ML-estimated linear thermal expansion coefficient of Ir0.56Rh0.44 intermetallic at 300 K: 6.4 10⁻⁶/K

# room-temperature ML-estimated CTE for La4Pb3TeBr4O19
value = '20.9 10⁻⁶/K'